compound; symmetry; method; E_form [eV/atom]
monoclinic C₅H₄Br₂S₄; P2₁/c; ML-r2SCAN+rVV10; 0.08
hexagonal ordered Cu₃Ga₀.₅Al₀.₅; P6̄m2; ML-DFT (r2SCAN); -0.14
La4SnSb; P21/m; ML-DFT (r2SCAN); -0.85
monoclinic Fe₂SBr₂; P2₁/m; ML-r2SCAN+rVV10; -0.60